Machine-learning estimates, not calculations

estimated r²SCAN+rVV10 gives cubic Ta3Al2C(110) deposited on cubic Lu2Ti2O7(110) (remark: this method failed a lab check: work of separation) a work of separation W_sep of 1.9 J/m².